Surrogate-model predictions

estimated HSE06 gives Cd occupying one Ga site next to an extra N atom between lattice sites in alpha-GaN (remark: shallow levels aren't counted) a transition level above valence band (+1/0) of 0.96 eV.

ML-estimated HSE06 predicts that the Zr_Sr substitutional defect paired with C at an interstitial site at nearest-neighbour distance in tetragonal SrTiO3 has a binding energy of the pair in charge state 0 of 1.14 eV.

surrogate r2SCAN predicts that Fe migration by the interstitial mechanism in TiO2 [P42/mnm] (rutile, charge +4) has an energy barrier for diffusion (excluding formation) of 1.44 eV.

ML-predicted HSE06 predicts that the Al_Y-Sb_Y pair in cubic Y2O3 (remark: shallow levels aren't counted) has a +2/0 level relative to the VBM of 3.25 eV.

estimated HSE06 predicts that a single Cu interstitial immediately neighbouring an extra Ni atom between lattice sites in silicon (remark: shallow levels aren't counted) has a transition level above valence band (+1/0) of 0.97 eV.

ML-estimated HSE06 predicts that Se substituting for Sb next to a Li interstitial in zinc-blende GaSb (remark: shallow levels aren't counted) has a transition level above valence band (+2/0) of 0.55 eV.

ML-predicted HSE06 gives Mn on the La sublattice and Si at a site normally held by Al side by side in rhombohedral LaAlO3 (remark: shallow levels aren't counted) a ε(+2/+1) measured down from the conduction band edge of 4.24 eV.

ML-HSE06 predicts that mobile interstitial I, q = +3 in Al2O3 (corundum) has a hopping barrier for long-range diffusion of 2.81 eV.

ML-predicted HSE06 gives one Al atom in place of a host Hf atom paired with the V_Hf defect at nearest-neighbour distance in monoclinic HfO2 [P21/c] a binding energy of the 0 complex of 1.17 eV.

ML-HSE06 predicts that a nearest-neighbor pair of a chromium atom at an interstitial site and germanium replacing an oxygen atom in hexagonal GeO2 has a pair binding energy at total charge -1 of 2.76 eV.

ML-HSE06 predicts that the Ag_Si-As_Si complex in 4H-SiC has a defect-pair binding energy for Ag_Si(0) + As_Si(+1) → Ag_Si–As_Si(+1) of 0.12 eV.

ML-HSE06 gives Ta replacing a Zr atom next to an extra, interstitial Na atom in Hf0.5Zr0.5O2 in hafnia's polar orthorhombic form, with Hf and Zr in alternate (001) planes (remark: shallow levels aren't counted) a +1/0 charge-state transition energy above the VBM of 4.83 eV.

ML-HSE06 gives Ga on the O sublattice paired with Zr at a site normally held by Si at nearest-neighbour distance in quartz (SiO2) [P3221] a binding energy evaluated at mid-gap of 0.8 eV.

ML-predicted HSE06 predicts that Se occupying one S site adjacent to a single Re atom replacing W in tungstenite (WS2) [P63/mmc] has a binding energy (positive if they attract) (Re_W(-1) + Se_S(0) → Re_W–Se_S(-1)) of -0.1 eV.

ML-predicted HSE06 predicts that a nearest-neighbor pair of the Mg vacancy and Ca replacing a Mg atom in rock-salt MgO (remark: shallow levels aren't counted) has a ε(+2/+1) above the valence band maximum of 0 eV.

ML-predicted r2SCAN gives mobile interstitial Mo, q = +1 in bulk 2H-WSe2 an energy barrier for diffusion (excluding formation) of 1.38 eV.